Rough figures, taken from calculations and perturbed at random

## monoclinic HfO2, Si-Zr pair (Si(Hf)–Zr(Hf))
approximate HSE06 hybrid DFT results
E_CBM - E(0/+): 4.82 eV

## 4H-SiC in P63mc, P on C's site next to interstitial C
approximate HSE06 hybrid DFT results
remark: P_C–C_i(0) is lower with its parts further apart
E_CBM - E(-/0): 0.9 eV

## β-N4Si3, B-O pair (B(Si)–O(i))
approximate HSE06 hybrid DFT results
remark: the host may rearrange around B_Si–O_i(-3); B_Si–O_i can rearrange into a lower defect
E_CBM - E(3-/-): 2.64 eV

## 2H-AlN, C-vacancy pair (C(N)–v(Al))
approximate HSE06 hybrid DFT results
remark: C_N–v_Al(+3) can rearrange into a lower defect; C_N–v_Al(+3) may not be converged; C_N–v_Al(+2) can rearrange into a lower defect; C_N–v_Al(+2) may not be converged; C_N–v_Al can rearrange into a lower defect
E_CBM - E(2+/3+): 4.39 eV